Estimates, from a fitted model

Columns: ML-estimated lattice constant a [Å]; ML-estimated coefficient of thermal conductivity [W/(cm K)]; ML-estimated bulk modulus K [GPa]; ML-estimated highest phonon frequency [cm⁻¹]; ML-estimated volume per atom V₀ [Å³]
Ti0.89Pd0.11 (Im-3m, cubic) is 7.52, 0.089, 114, 290, 17.14
RhSiPt6 (Pm-3m, cubic) is 4.287, 0.228, 266, 290, 14.54
YNiP (P-6m2, hexagonal) is 3.945, 0.163, 118, 320, 16.89
Cs2LaNb2ClO7 (P4/mmm) is 4.101, 0.0116, 52, 830, 18.37
Gd2NiZn4Ge2 (I4/mmm, tetragonal) is 4.653, 0.162, 84, 260, 17.88
Zn4S (Pm-3m) is 4.734, 0.131, 56, 260, 18.18
Ca7Pd3 (P63mc, hexagonal) is 9.62, 0.277, 36.7, 200, 29.1
CuMgScPO6 (R3, rhombohedral) is 7.28, 0.0411, 109, 1100, 11.18
Re4(P2S)3 (F-43m, cubic) is 7.34, 0.124, 169, 540, 15.36
ClNiMnSn (F-43m, cubic) is 5.942, 0.097, 68, 260, 17.56
Sb0.22Bi0.78 (R-3m, rhombohedral) is 4.618, 0.061, 34.6, 110, 34.4
RbSnF6 (R-3, rhombohedral) is 7.37, 0.0245, 11.9, 610, 16.36
Rb3MoF6 (Fm-3m, cubic) is 8.78, 0.0123, 34.8, 460, 19.55
Ni7Te6Br2O18 (R-3, rhombohedral) is 8.60, 0.0215, 54, 720, 15.03
Tb3GaO (Pm-3m, cubic) is 4.694, 0.164, 91, 370, 20.9
Na5CuAs2 (P63/mmc) is 4.862, 0.0160, 29.5, 260, 23.5
ScSn2Pd2C (I4/mmm, tetragonal) is 4.134, 0.122, 116, 510, 17.09
NdGa2Al2 (I4/mmm, tetragonal) is 4.261, 0.273, 78, 330, 19.68
Zr2MnOs5B2 (P4/mbm, tetragonal) is 9.42, 0.145, 292, 510, 13.49
Mg2La3Sb3O14 (R-3m) is 7.06, 0.0282, 150, 780, 12.83
HoPdRh (P-62m, hexagonal) is 6.76, 0.211, 143, 230, 17.59
MgRu6Ge6 (P6/mmm) is 5.842, 0.079, 184, 370, 14.96
LiMnSbO3 (P-6) is 7.29, 0.0204, 56, 700, 14.15
Ba3As0.55P1.45O8 (R-3m) is 6.66, 0.0197, 78, 1100, 15.33